Predictions of a model fitted to DFT (not first-principles results)

ML-r2SCAN with HSE06 band edges run on Cu2TiO4 (I4_1/a), copper antisite on the titanium site (remark: further charges may be stable) finished: ε(+/0) − Ev = 0.64 eV
ML-HSE06 run on YNbO4 (C2/c), vanadium atom occupying an yttrium lattice site (remark: further charges may be stable) finished: ε(+/0) − Ev = 2.26 eV
ML-HSE06 run on BiRh3S6 (P-31c), S on Rh's site (remark: further charges may be stable) finished: ε(+/0) − Ev = 0.50 eV
ML-r2SCAN with HSE06 band edges run on ordered ScTlTe0.5S2.5 (P2_1), sulfur vacancy (remark: further charges may be stable) finished: ε(+/0) − Ev = 0.83 eV
ML-HSE06 run on ordered Hg0.25Zn0.75Te (P-4m2), tellurium antisite on the mercury site (remark: further charges may be stable) finished: ε(+/0) − Ev = 0.29 eV
ML-r2SCAN with HSE06 band edges run on LiSr3TaO6 (R-3c), N on O's site (remark: further charges may be stable) finished: ε(+/0) − Ev = 1.51 eV
ML-HSE06 run on BaO (P6_3/mmc), fluorine atom occupying an oxygen lattice site (remark: further charges may be stable) finished: ε(+/0) − Ev = 3.82 eV
ML-HSE06 run on C9H11NO5S (P2_1), carbon self-interstitial (remark: further charges may be stable) finished: ε(+/0) − Ev = 1.67 eV
ML-HSE06 run on VO(AsO4) (P4/n), carbon atom occupying an oxygen lattice site (remark: further charges may be stable) finished: ε(+/0) − Ev = 2.71 eV
ML-r2SCAN with HSE06 band edges run on PbMg15Te16 (Cmcm), tellurium vacancy (remark: further charges may be stable) finished: ε(+/0) − Ev = 1.25 eV
ML-DD-RSH-CAM run on Ho2O3 (Ia-3), F on O's site (remark: further charges may be stable; 4f levels left out) finished: ε(+/0) − Ev = 6.22 eV
ML-HSE06 run on ordered Ga0.25Al0.75N (Pm), carbon atom occupying a nitrogen lattice site (remark: further charges may be stable) finished: ε(+/0) − Ev = 0.64 eV
ML-r2SCAN with HSE06 band edges run on CaGeO3 (Pnma), bromine atom occupying an oxygen lattice site (remark: further charges may be stable) finished: ε(+/0) − Ev = 3.87 eV
ML-r2SCAN+rVV10 with HSE06 band edges run on ordered Mg0.5Zn0.5CdNiSe3 (P2/m), magnesium self-interstitial (remark: further charges may be stable) finished: ε(+/0) − Ev = 1.21 eV
ML-r2SCAN with HSE06 band edges run on CaB4S7 (Pmn2_1), cobalt atom occupying a calcium lattice site (remark: further charges may be stable) finished: ε(+/0) − Ev = 0.25 eV
ML-r2SCAN+rVV10 with HSE06 band edges run on ordered W0.5Mo0.5S2 (P-6m2), tantalum atom occupying a tungsten lattice site (remark: further charges may be stable) finished: ε(+/0) − Ev = 0.01 eV
ML-DD-RSH-CAM run on Al2TeS2 (R3m), tellurium antisite on the aluminum site (remark: further charges may be stable) finished: ε(+/0) − Ev = 1.10 eV
ML-HSE06 run on CaZrV2O8 (I-4m2), hydrogen interstitial (remark: further charges may be stable) finished: ε(+/0) − Ev = 3.01 eV
ML-HSE06 run on Zn8Te7S (F-43m), S on Zn's site (remark: further charges may be stable) finished: ε(+/0) − Ev = 0.08 eV
ML-DD-RSH-CAM run on diamond (C), aluminum at a substitutional site (remark: further charges may be stable) finished: ε(+/0) − Ev = 0.36 eV
ML-HSE06 run on Na2Se (Fm-3m), Ce on Na's site (remark: further charges may be stable) finished: ε(+/0) − Ev = 2.94 eV
ML-DD-RSH-CAM run on BaW2TeO9 (P2_1), lanthanum atom occupying a barium lattice site (remark: further charges may be stable) finished: ε(+/0) − Ev = 4.48 eV
ML-HSE06 run on Sr4RhTaO8 (Cmmm), carbon atom occupying an oxygen lattice site (remark: further charges may be stable) finished: ε(+/0) − Ev = 1.04 eV
ML-r2SCAN with HSE06 band edges run on ordered CsSnAs0.5P1.5 (R-3m), phosphorus antisite on the tin site (remark: further charges may be stable) finished: ε(+/0) − Ev = 1.04 eV
ML-r2SCAN with HSE06 band edges run on Si2MgO6 (P4_2/mnm), silicon self-interstitial (remark: further charges may be stable) finished: ε(+/0) − Ev = 3.52 eV
ML-r2SCAN with HSE06 band edges run on Mg4CdS5 (I-4m2), Mg on Cd's site (remark: further charges may be stable) finished: ε(+/0) − Ev = 0.12 eV
ML-r2SCAN with HSE06 band edges run on Ca3ThV2Cl2O9 (R3), O vacancy (remark: further charges may be stable) finished: ε(+/0) − Ev = 3.95 eV
ML-DD-RSH-CAM run on Sr2Mg(BO3)2 (R-3m), Au on O's site (remark: further charges may be stable) finished: ε(+/0) − Ev = 4.24 eV
ML-HSE06 run on GaS3 (P2_1/m), chlorine atom occupying a sulfur lattice site (remark: further charges may be stable) finished: ε(+/0) − Ev = 0.79 eV
ML-r2SCAN+rVV10 with HSE06 band edges run on AgHg2CsTe4 (I-42m), mercury antisite on the silver site (remark: further charges may be stable) finished: ε(+/0) − Ev = 0.58 eV
ML-r2SCAN with HSE06 band edges run on BaBi2B4O10 (P2_1/c), tin atom occupying a bismuth lattice site (remark: further charges may be stable) finished: ε(+/0) − Ev = 2.03 eV